Properties predicted by machine learning for real and hypothetical materials (not first-principles results).

compound  space group  case  functional  VBM depth below vacuum [eV]
Cu4 O12 Pd1 W3  P212121  (001) face  ML-DFT-r2SCAN  5.86
B1 F1 Mg1 N2 Ra1  Pnma  (210) face  ML-DFT-r2SCAN  3.88
Ag2 O3 Pd1  P-1  (010) face  ML-DFT-r2SCAN  5.45
YAlO3  Cm  (131) surface  ML-r2SCAN+U  6.37